Surrogate-model predictions

According to ML-predicted r2SCAN+rVV10, Fm-3m TaC(100) on an Im-3m Mo(110) substrate has an ideal work of separation (W_sep) of 3.77 J/m2.

According to ML-predicted r2SCAN+rVV10, Pnma SrNbO3(010) on a Pm-3m SrTiO3(110) substrate (remark: this method failed a lab check: work of separation) has an ideal work of separation (W_sep) of 1.7 J/m2.

According to ML-predicted r2SCAN+rVV10, Fm-3m Ag(111) on P-3m1 Ag2F(10-10) has an ideal work of separation (W_sep) of 1.45 J/m2.

At the ML-predicted r2SCAN+rVV10 level, I4/mmm WSi2(110) on a R-3m RbSmS2(10-11) substrate (remark: this method failed a lab check: work of separation) shows an ideal work of separation (W_sep) of 0.93 J/m2.